Surrogate-model predictions

rutile TiO₂ (#136), tungsten diffusing interstitially, triply positive | ML-predicted DFT-HSE06 | migration barrier: 1.88 eV
bixbyite In₂O₃ (#206), silicon diffusing interstitially, net charge 0 | ML-DFT-HSE06 | migration barrier: 1.54 eV
θ-Al₂O₃ (#12), hafnium diffusing interstitially, singly positive | ML-predicted DFT-r2SCAN | migration barrier: 1.66 eV
ZnSe, diffusion of the Ta(Zn)-V(Zn) complex, singly positive | ML-estimated DFT-r2SCAN | migration barrier: 1.7 eV